Estimated by a model fitted to DFT

We ran surrogate r2SCAN+rVV10 on orthorhombic Ca₂SnO₄(010) with a rhombohedral YOF(011̄2) overlayer and found that its interfacial work of separation is 1.28 J/m².

When Fm-3m ScAs(100) on Fm-3m SnF3(100) is calculated with surrogate r2SCAN+rVV10 (remark: this method failed a lab check: work of separation), the interfacial work of separation is 0.74 J/m².